Ge2Sb2Te2Se3 (P3m1, trigonal), vanadium atom occupying a Se lattice site, at the chemical potential limit most favorable to the defect by ML-r2SCAN with HSE06 band edges (remark: further charges may be stable) → formation energy with Fermi level in mid gap 1.45 eV
Mg2Rh3Sn2 (R-3m), (10-14) surface by ML-r2SCAN → work function 4.10 eV
Al0.9375Ga0.0625As0.4375Sb0.5625/InP0.75As0.25 heterostructure grown on InP(001) by ML-HSE06 + SOC (remark: this method failed a lab check) → electron barrier from the first layer into the second -0.75 eV
AgNi2Al8 (Immm) by ML-r2SCAN → energy of formation -0.26 eV/atom
BiRuO4 (C2/c), (010) surface by an ML model of the study of adsorption in HSE06 (starting from r2SCAN's structures) → adsorption energy of OH by HSE06 1.33 eV
titanium(11-20)–single-layer platinum disulfide interface by ML-r2SCAN+rVV10 → unrelaxed work of separation 6.97 J/m²
Sc4PdCu (I422), (332) surface by ML-r2SCAN → surface energy 1.36 J/m2
Pnnm InS(010) on R-3m CdCl2(0001), fit 2 by ML-r2SCAN+rVV10 with HSE06 band edges → valence offset (film less substrate) 1.84 eV
Al0.8125Ga0.1875As0.25Sb0.75/indium arsenide heterostructure grown on GaSb(110) by ML-HSE06 + SOC (remark: this method failed a lab check) → electron barrier from the first layer into the second -1.35 eV
rhombohedral RbLuO2(0001)/antifluorite potassium sulfide (110) heterojunction by ML-r2SCAN+rVV10 with HSE06 band edges → valence offset (film less substrate) 1.37 eV
ErZnSi (P6_3/mmc, hexagonal) by ML-r2SCAN → plasma frequency 3.56 eV
melt-quenched amorphous bismuth zirconium silicon aluminum oxide (Zr/(Bi+Zr+Si+Al) = 0.14, Al/(Bi+Zr+Si+Al) = 0.04, Si/(Bi+Zr+Si+Al) = 0.03) by ML-r2SCAN with HSE06's shift (remark: a learned potential made the glass; this method failed a lab check) → predicted Tauc gap 3.20 eV